According to ML-PBEsol, a (111) slab of Ga3Fe5Ge2 (space group Cmcm, no. 63) has a surface formation energy of 1.77 J m-2.
According to ML-r2SCAN+rVV10, the (11-1) surface of YInGeS4 (space group P21) has a surface formation energy of 0.37 J m-2.
According to ML-r2SCAN, a (120) slab of Ga2La2PbBaO8 (space group P-1, no. 2) has a surface formation energy of 0.82 J m-2.
At the ML-r2SCAN level, a (110) slab of AgCo16Ga15 (space group Fm-3m, no. 225) shows a surface formation energy of 1.51 J m-2.
At the ML-r2SCAN level, a (201) slab of In2AgCa3 (space group Cmmm, no. 65) shows a surface formation energy of 0.70 J m-2.
At the ML-r2SCAN+rVV10 level, a (110) slab of Bi8Pt3Ga (space group P2/m, no. 10) shows a surface formation energy of 0.72 J m-2.
At the ML-r2SCAN level, a (102) slab of MgU (space group P4/nmm, no. 129) shows a surface formation energy of 1.16 J m-2.
At the ML-LDA level, a (110) slab of Ta3ScN4 (space group Pm-3m, no. 221) shows a surface formation energy of 2.11 J m-2.